Surrogate-model predictions

surrogate r²SCAN+rVV10 run on Fm-3m ZrC(100) on Pnma MoGe2(101) finished: work of separation = 2.4 J/m²
surrogate r²SCAN+rVV10 run on RuO2 (101) (rutile type)–Pb (111) interface (remark: this method has passed no lab check, and failed one on pairs that react) finished: work of separation = 1.1 J/m²
surrogate r²SCAN+rVV10 run on Pnma PdGe(101) on P213 PdGa(100) finished: work of separation = 2.1 J/m²
surrogate r²SCAN+rVV10 run on Cu6Sn5 (110) on top of Hf3AlN (001) finished: work of separation = 2.7 J/m²
surrogate r²SCAN+rVV10 run on BaCu2S2 (100) on top of TlErS2 (0001) finished: work of separation = 0.7 J/m²
surrogate r²SCAN+rVV10 run on Pt3Si (11-1) on top of Nb4AlC3 (0001) finished: work of separation = 5.1 J/m²
surrogate r²SCAN+rVV10 run on Pt3Si (11-1) on top of Pt (111) finished: work of separation = 3.9 J/m²
surrogate r²SCAN+rVV10 run on Nb2GaC (0001) on top of LaCuO3 (10-14) finished: work of separation = 6.3 J/m²
surrogate r²SCAN+rVV10 run on Pm-3m LuMg(100) on Fm-3m CoSi2(110) finished: work of separation = 3.6 J/m²
surrogate r²SCAN+rVV10 run on α-W (111) on top of NiB (110) finished: work of separation = 5 J/m²
surrogate r²SCAN+rVV10 run on CoB (110) on top of Ta2Si (101) finished: work of separation = 5.2 J/m²
surrogate r²SCAN+rVV10 run on TaNi2 (110) on top of ε-GaSe (0001) (remark: this method failed a lab check: work of separation) finished: work of separation = 0.8 J/m²
surrogate r²SCAN+rVV10 run on Cu2O (110) on top of InGaAs2 (112) [zincblende (110)] finished: work of separation = 1.3 J/m²
surrogate r²SCAN+rVV10 run on ZrGe (001) on top of Co2MnGe (111) finished: work of separation = 4.1 J/m²
surrogate r²SCAN+rVV10 run on Fm-3m VN(100) on P6/mmm YbSi2(10-11) finished: work of separation = 1.3 J/m²
surrogate r²SCAN+rVV10 run on I4/mmm WSi2(001) on Cmce P(010) (remark: this method failed a lab check: work of separation) finished: work of separation = 1 J/m²